Predictions of a model fitted to DFT for known or invented materials

At the ML-r²SCAN+rVV10 level, Y4Mn3Bi2MoS8 (P21/c) shows an interband ε2 (1.25 eV) of 7.0.